amorphous Al-Hf-Sr-Y-O (cation ratio Al:Hf:Sr:Y = 61:28:6:5) by ML-r2SCAN with HSE06's shift (remark: a learned potential made the glass; this method failed a lab check) => predicted Tauc gap 5.83 eV